Estimates for ideal, clean interfaces

{"compound": "Cmc21 MoP2(010) on Pnma NdBO3(101)", "method": "ML-estimated r2SCAN+rVV10", "remark": "this method failed a lab check: work of separation", "ideal work of separation [J m-2]": 0.6}
{"compound": "cadmium cyanamide (01-12) [R-3m] with a zirconium diboride (10-11) [P6/mmm] overlayer", "method": "ML-estimated r2SCAN+rVV10", "remark": "this method failed a lab check: work of separation", "ideal work of separation [J m-2]": 1.6}
{"compound": "RbHoS₂(0001) [R-3m] with a rhodium(100) [Fm-3m] overlayer", "method": "ML-estimated r2SCAN+rVV10", "remark": "this method failed a lab check: work of separation", "ideal work of separation [J m-2]": 0.4}
{"compound": "titanium aluminide (101) on top of rock salt-type hafnium carbide (110)", "method": "ML-estimated r2SCAN+rVV10", "remark": "this method has passed no lab check, and failed one on pairs that react", "ideal work of separation [J m-2]": 5}
{"compound": "copper(I) chloride (100) [F-43m] with a zinc oxide (11-20) [P6₃mc] overlayer", "method": "ML-estimated r2SCAN+rVV10", "ideal work of separation [J m-2]": 1.1}
{"compound": "titanium aluminide (101) [P4/mmm] with a TbZn(100) [Pm-3m] overlayer", "method": "ML-estimated r2SCAN+rVV10", "ideal work of separation [J m-2]": 3}
{"compound": "TiRe(110) [Pm-3m] with an Ag₃Sn(021) [Pmmn] overlayer", "method": "ML-estimated r2SCAN+rVV10", "ideal work of separation [J m-2]": 3.2}
{"compound": "P-3m1 SrMg2Bi2(10-11) on P-3m1 Ce2N2Se(01-11)", "method": "ML-estimated r2SCAN+rVV10", "ideal work of separation [J m-2]": 0.8}
{"compound": "I4mm Pb2ZrTiO6(110) [perovskite (100)] on Fm-3m CrN(100)", "method": "ML-estimated r2SCAN+rVV10", "ideal work of separation [J m-2]": 2.9}
{"compound": "gallium fluoride (11-20) [R-3c] with a barium carbonate (100) [Pnma] overlayer", "method": "ML-estimated r2SCAN+rVV10", "ideal work of separation [J m-2]": 1}
{"compound": "Fm-3m LaS(100) on R-3m SrCN2(01-12)", "method": "ML-estimated r2SCAN+rVV10", "remark": "this method failed a lab check: work of separation", "ideal work of separation [J m-2]": 1}
{"compound": "LiGa(110) [Fd-3m] with a HfRu(110) [Pm-3m] overlayer", "method": "ML-estimated r2SCAN+rVV10", "ideal work of separation [J m-2]": 2.9}
{"compound": "rhenium(0001) [P6₃/mmc] with a niobium diarsenide (20-1) [C2/m] overlayer", "method": "ML-estimated r2SCAN+rVV10", "ideal work of separation [J m-2]": 3.3}
{"compound": "F-43m BP(100) on I-4 BAsO4(100)", "method": "ML-estimated r2SCAN+rVV10", "ideal work of separation [J m-2]": 2.5}
{"compound": "strontium zirconate (100) [Pm-3m] with a carbon(0001) [P6₃/mmc] overlayer", "method": "ML-estimated r2SCAN+rVV10", "remark": "this method failed a lab check: work of separation", "ideal work of separation [J m-2]": 0.5}
{"compound": "platinum(001) on top of molybdite-type molybdenum trioxide (100)", "method": "ML-estimated r2SCAN+rVV10", "remark": "this method failed a lab check: a work of adhesion's change between two substrates", "ideal work of separation [J m-2]": 0.8}